Surrogate-model predictions

Pm-3n Nb3Au(110) on Fd-3m Lu2Ti2O7(110)
functional: ML-predicted r²SCAN+rVV10
remark: this method failed a lab check: work of separation
work per unit area to separate the interface into two free surfaces: 2 J m-2

cubic TmIn3 (110) grown on hexagonal TaB2 (10-12)
functional: ML-predicted r²SCAN+rVV10
work per unit area to separate the interface into two free surfaces: 2.9 J m-2

tetragonal ZnCN2 (110) grown on rhombohedral RbErO2 (10-14)
functional: ML-predicted r²SCAN+rVV10
work per unit area to separate the interface into two free surfaces: 0.8 J m-2

cubic TaIr3 (100) grown on cubic CoSi2 (111)
functional: ML-predicted r²SCAN+rVV10
work per unit area to separate the interface into two free surfaces: 4.7 J m-2

rhombohedral RbSmS2 (0001) grown on cubic Na2S (111)
functional: ML-predicted r²SCAN+rVV10
work per unit area to separate the interface into two free surfaces: 0.5 J m-2

Cmcm ScGe2(001) on P42/mnm MnF2(101)
functional: ML-predicted r²SCAN+rVV10
remark: this method failed a lab check: work of separation
work per unit area to separate the interface into two free surfaces: 1.2 J m-2

Pm-3m TmAu(100) on P21/m TaS3(10-1)
functional: ML-predicted r²SCAN+rVV10
work per unit area to separate the interface into two free surfaces: 2.6 J m-2

tetragonal Pa (110) grown on GaSe (0001) (P-6m2)
functional: ML-predicted r²SCAN+rVV10
remark: this method failed a lab check: work of separation
work per unit area to separate the interface into two free surfaces: 1 J m-2

cubic TiTc (100) grown on trigonal Tm2O2S (01-11)
functional: ML-predicted r²SCAN+rVV10
remark: this method failed a lab check: work of separation
work per unit area to separate the interface into two free surfaces: 2.2 J m-2

Sr (001)/Ni2Si (210) (Co2Si structure) interface
functional: ML-predicted r²SCAN+rVV10
remark: this method has passed no lab check, and failed one on pairs that react
reversible work per unit area to separate the interface into two free surfaces: 1.9 J m-2

cubic LiBr (100) grown on hexagonal Li3N (11-20)
functional: ML-predicted r²SCAN+rVV10
work per unit area to separate the interface into two free surfaces: 0.8 J m-2

cubic LaNi2 (110) grown on cubic LiTl (110)
functional: ML-predicted r²SCAN+rVV10
work per unit area to separate the interface into two free surfaces: 1.7 J m-2

cubic TmIn3 (100) grown on trigonal Ho2O2Se (0001)
functional: ML-predicted r²SCAN+rVV10
remark: this method failed a lab check: work of separation
work per unit area to separate the interface into two free surfaces: 1.2 J m-2

orthorhombic Sr3SiO (100) grown on cubic KH (110)
functional: ML-predicted r²SCAN+rVV10
work per unit area to separate the interface into two free surfaces: 0.5 J m-2

orthorhombic Ni2Si (001) grown on cubic V3Sb (100)
functional: ML-predicted r²SCAN+rVV10
work per unit area to separate the interface into two free surfaces: 4.2 J m-2

hexagonal Be (0001) grown on cubic AlSb (100)
functional: ML-predicted r²SCAN+rVV10
remark: this method failed a lab check: work of separation
work per unit area to separate the interface into two free surfaces: 1.2 J m-2